A fitted model's guesses for materials that may not exist.

With ML-r2SCAN, we obtain for hafnium in copper at 850 K a grain-boundary segregation free energy ΔG_seg of -0.8 eV.
With ML-r2SCAN, we obtain for sulfur in ruthenium at 500 K a grain-boundary segregation free energy ΔG_seg of -1.7 eV.
With ML-r2SCAN, we obtain for magnesium in copper at 900 K a grain-boundary segregation free energy ΔG_seg of -0.4 eV.
With ML-r2SCAN, we obtain for iodine in nickel at 700 K a grain-boundary segregation free energy ΔG_seg of -1.3 eV.
With ML-r2SCAN, we obtain for Be in Ti at 800 K a grain-boundary segregation free energy ΔG_seg of -0.4 eV.
With ML-r2SCAN, we obtain for lanthanum in tungsten at 600 K a grain-boundary segregation free energy ΔG_seg of -2.7 eV.
Calculations on P in Cu at 500 K with ML-r2SCAN yield a grain-boundary segregation free energy ΔG_seg of -0.9 eV.
Calculations on nitrogen in gold at 450 K with ML-r2SCAN yield a grain-boundary segregation free energy ΔG_seg of -0.4 eV.
Calculations on N in Au at 800 K with ML-r2SCAN yield a grain-boundary segregation free energy ΔG_seg of -0.3 eV.
With ML-r2SCAN, we obtain for Mg in Ni at 750 K a grain-boundary segregation free energy ΔG_seg of -0.6 eV.
With ML-r2SCAN, we obtain for In in Co at 700 K a grain-boundary segregation free energy ΔG_seg of -0.7 eV.
With ML-r2SCAN, we obtain for cadmium in nickel at 750 K a grain-boundary segregation free energy ΔG_seg of -0.7 eV.
Calculations on sulfur in aluminum at 400 K with ML-r2SCAN yield a grain-boundary segregation free energy ΔG_seg of -1.1 eV.
With ML-r2SCAN, we obtain for Ge in Cu at 450 K a grain-boundary segregation free energy ΔG_seg of -0.4 eV.
With ML-r2SCAN, we obtain for hafnium in copper at 900 K a grain-boundary segregation free energy ΔG_seg of -0.8 eV.
With ML-r2SCAN, we obtain for the In impurity in HCP Co at T = 750 K a grain-boundary segregation free energy ΔG_seg of -0.6 eV.
Calculations on potassium in molybdenum at 500 K with ML-r2SCAN yield a grain-boundary segregation free energy ΔG_seg of -2.3 eV.
Calculations on strontium in rhodium at 450 K with ML-r2SCAN yield a grain-boundary segregation free energy ΔG_seg of -1.9 eV.
With ML-r2SCAN, we obtain for hydrogen in copper at 750 K a grain-boundary segregation free energy ΔG_seg of -0.2 eV.
Calculations on fluorine in silver at 800 K with ML-r2SCAN yield a grain-boundary segregation free energy ΔG_seg of -0.6 eV.
With ML-r2SCAN, we obtain for Ca in Co at 800 K a grain-boundary segregation free energy ΔG_seg of -1.5 eV.
Calculations on calcium in platinum at 650 K with ML-r2SCAN yield a grain-boundary segregation free energy ΔG_seg of -0.8 eV.
Calculations on selenium in copper at 500 K with ML-r2SCAN yield a grain-boundary segregation free energy ΔG_seg of -0.8 eV.
With ML-r2SCAN, we obtain for Fe in Ag at 900 K a grain-boundary segregation free energy ΔG_seg of -0.1 eV.
Calculations on iridium in molybdenum at 450 K with ML-r2SCAN yield a grain-boundary segregation free energy ΔG_seg of -1.3 eV.
With ML-r2SCAN, we obtain for iodine in silver at 650 K a grain-boundary segregation free energy ΔG_seg of -0.6 eV.
With ML-r2SCAN, we obtain for tellurium in aluminum at 500 K a grain-boundary segregation free energy ΔG_seg of -1.1 eV.
With ML-r2SCAN, we obtain for zirconium in ruthenium at 900 K a grain-boundary segregation free energy ΔG_seg of -0.6 eV.
With ML-r2SCAN, we obtain for La in Ti at 450 K a grain-boundary segregation free energy ΔG_seg of -0.5 eV.
Calculations on V in Co at 450 K with ML-r2SCAN yield a grain-boundary segregation free energy ΔG_seg of -0.2 eV.
Calculations on indium in palladium at 700 K with ML-r2SCAN yield a grain-boundary segregation free energy ΔG_seg of -0.1 eV.
Calculations on Hf in Al at 850 K with ML-r2SCAN yield a grain-boundary segregation free energy ΔG_seg of -0.3 eV.